Estimated by a model fitted to DFT

{"formula": "Cu2O", "case": "Cd_int in charge state +2, cuprite", "xc": "ML-estimated HSE06", "long-range migration barrier [eV]": 0.39}
{"formula": "zinc-blende AlAs", "case": "substitutional Nb on the Al sublattice diffusing with a Al vacancy carrying total charge -1", "xc": "ML-HSE06", "migration barrier [eV]": 2.03}
{"formula": "monoclinic ZrO2", "case": "diffusing Se interstitials with charge +2", "xc": "estimated r2SCAN", "rate-limiting migration barrier [eV]": 2.64}
{"formula": "SiGe", "sg": "F-43m", "case": "interstitial Co atom, q = +1, ordered zinc-blende", "xc": "ML-predicted r2SCAN", "migration barrier [eV]": 0.57}